Machine-learning estimates, not calculations

ZrSi2 (001)/Ag (110) stack by ML-predicted r²SCAN+rVV10 => work of separation 1.98 J/m²
cubic TaN (100)/Cs2P3 (001) stack by ML-predicted r²SCAN+rVV10 (remark: this method failed a lab check: work of separation) => work of separation 0.29 J/m²
Au (111)/Y2Ti2O7 (100) stack by ML-predicted r²SCAN+rVV10 (remark: this method failed a lab check: work of separation) => work of separation 0.68 J/m²
Fd-3m LaRu2(111) on I4/mmm WSi2(001) by ML-predicted r²SCAN+rVV10 => work of separation 3.41 J/m²
Ta2C (10-10)/CaPtO3 (001) stack by ML-predicted r²SCAN+rVV10 (remark: this method failed a lab check: work of separation) => work of separation 4.4 J/m²
Sb (0001) in contact with BeO (10−10) by ML-predicted r²SCAN+rVV10 (remark: this method failed a lab check: a work of adhesion's change between two substrates) => work of separation 0.28 J/m²
ThTe (110)/PtSi (100) stack by ML-predicted r²SCAN+rVV10 => work of separation 2.42 J/m²
P63/mmc Ru(0001) on P6/mmm LaGa2(0001) by ML-predicted r²SCAN+rVV10 => work of separation 3.85 J/m²
Pnma NiGe(101) on Cmcm TiSi2(021) by ML-predicted r²SCAN+rVV10 => work of separation 2.99 J/m²
CaPtO3 (110)/cubic ZrO2 (110) stack by ML-predicted r²SCAN+rVV10 => work of separation 2.55 J/m²
Pm-3m YZn(111) on I4/mcm Co2B(101) by ML-predicted r²SCAN+rVV10 => work of separation 3.42 J/m²
MnPd (110)/TiGe2 (010) stack by ML-predicted r²SCAN+rVV10 => work of separation 2.63 J/m²
I4/mcm Pt3Ge(101) on Pm-3m ThTe(110) by ML-predicted r²SCAN+rVV10 => work of separation 2.9 J/m²
Cr3Si (100)/RhTe (10-10) stack by ML-predicted r²SCAN+rVV10 => work of separation 2.61 J/m²
CaF2 (111)/SrCaSn (001) stack by ML-predicted r²SCAN+rVV10 => work of separation 0.46 J/m²
P-43m Cu3TaSe4(100) on Fd-3m MgIn2S4(100) by ML-predicted r²SCAN+rVV10 => work of separation 0.49 J/m²